Estimated by a model fitted to DFT

ML-r²SCAN+rVV10 run on orthorhombic Cu3Ge(100)/tetragonal TaNi2(110) stack finished: work of interfacial separation = 3.72 J/m2
ML-r²SCAN+rVV10 run on WSi-terminated W5Si3(110) with a La(111) overlayer (remark: this method has passed no lab check, and failed one on pairs that react) finished: work of separation (WoS) = 3.01 J/m2
ML-r²SCAN+rVV10 run on Pm-3m CoGa(111) on Fd-3m Si(111) (remark: this method failed a lab check: work of separation) finished: work of interfacial separation = 4.56 J/m2
ML-r²SCAN+rVV10 run on cubic Fe4N(110)/tetragonal Hf3Ge2(100) stack finished: work of interfacial separation = 3.97 J/m2
ML-r²SCAN+rVV10 run on Fm-3m LaSe(100) on F-43m NdPdBi(100) (remark: this method failed a lab check: work of separation) finished: work of interfacial separation = 1.17 J/m2
ML-r²SCAN+rVV10 run on cubic Fe(110)/tetragonal Sr2Nb5O9(001) stack finished: work of interfacial separation = 2.09 J/m2
ML-r²SCAN+rVV10 run on hexagonal Zr3Al3C5(0001)/trigonal Pr2O2S(0001) stack (remark: this method failed a lab check: work of separation) finished: work of interfacial separation = 1.47 J/m2
ML-r²SCAN+rVV10 run on rhombohedral PdCoO2(0001)/trigonal GaPO4(10-10) stack (remark: this method failed a lab check: work of separation) finished: work of interfacial separation = 1.48 J/m2
ML-r²SCAN+rVV10 run on tetragonal Cr5B3(112)/orthorhombic TiB(101) stack finished: work of interfacial separation = 6.06 J/m2
ML-r²SCAN+rVV10 run on hexagonal YB2(10-11)/orthorhombic Ti3B4(001) stack finished: work of interfacial separation = 3.07 J/m2
ML-r²SCAN+rVV10 run on orthorhombic TiSi(001)/hexagonal Cd(10-11) stack finished: work of interfacial separation = 1.83 J/m2
ML-r²SCAN+rVV10 run on PdSi(111) with a CuAu(101) overlayer (remark: this method has passed no lab check, and failed one on pairs that react) finished: work of separation (WoS) = 2.23 J/m2
ML-r²SCAN+rVV10 run on cubic ZnAl2S4(110)/cubic Li2S(110) stack finished: work of interfacial separation = 0.57 J/m2
ML-r²SCAN+rVV10 run on cubic Co2MnSi(111)/cubic Fe(100) stack finished: work of interfacial separation = 4.56 J/m2
ML-r²SCAN+rVV10 run on I41md TaAs(001) on Pnma NiSi(001) finished: work of interfacial separation = 4.47 J/m2
ML-r²SCAN+rVV10 run on P63/mmc RhTe(10-10) on F-43m SiGe(110) (remark: this method failed a lab check: work of separation) finished: work of interfacial separation = 2.12 J/m2
ML-r²SCAN+rVV10 run on orthorhombic CaAg(111)/orthorhombic Co2Si(001) stack finished: work of interfacial separation = 2.6 J/m2
ML-r²SCAN+rVV10 run on orthorhombic MgTe2O5(010)/TiO2(100) (P4_2/mnm) stack finished: work of interfacial separation = 0.57 J/m2
ML-r²SCAN+rVV10 run on hexagonal V2AlC(0001)/cubic Si(111) stack (remark: this method failed a lab check: work of separation) finished: work of interfacial separation = 3.95 J/m2
ML-r²SCAN+rVV10 run on cubic Al(100)/cubic CdTe(100) stack (remark: this method failed a lab check: work of separation) finished: work of interfacial separation = 0.9 J/m2
ML-r²SCAN+rVV10 run on cubic Ir(100)/hexagonal TiSe(10-10) stack finished: work of interfacial separation = 3.62 J/m2
ML-r²SCAN+rVV10 run on rhombohedral InBO3(10-11)/rhombohedral IrF3(01-12) stack finished: work of interfacial separation = 1.37 J/m2
ML-r²SCAN+rVV10 run on orthorhombic CrB4(100)/cubic ScS(100) stack finished: work of interfacial separation = 2.84 J/m2
ML-r²SCAN+rVV10 run on P-6m2 WC(10-11) on Fm-3m Yb(111) finished: work of interfacial separation = 2.59 J/m2
ML-r²SCAN+rVV10 run on cubic ScS(100)/cubic CuAu3(100) stack finished: work of interfacial separation = 1.75 J/m2
ML-r²SCAN+rVV10 run on hexagonal Be(0001)/rhombohedral AlF3(11-20) stack (remark: this method failed a lab check: work of separation) finished: work of interfacial separation = 0.33 J/m2
ML-r²SCAN+rVV10 run on orthorhombic Mo2C(010)/cubic PrHg(111) stack finished: work of interfacial separation = 3.16 J/m2
ML-r²SCAN+rVV10 run on hexagonal BeO(10-10)/orthorhombic ZnGeN2(100) stack finished: work of interfacial separation = 0.93 J/m2
ML-r²SCAN+rVV10 run on rhombohedral Cr2O3(0001)/rhombohedral B(10-11) stack finished: work of interfacial separation = 3.75 J/m2
ML-r²SCAN+rVV10 run on cubic Rh2P(110)/tetragonal SrNb4O6(001) stack finished: work of interfacial separation = 1.5 J/m2
ML-r²SCAN+rVV10 run on CeO2(111) with a Mo(110) overlayer (remark: this method failed a lab check: a work of adhesion's change between two substrates) finished: work of separation (WoS) = 2.63 J/m2
ML-r²SCAN+rVV10 run on tetragonal BaNb7O9(001)/cubic LiI(100) stack (remark: this method failed a lab check: work of separation) finished: work of interfacial separation = 0.77 J/m2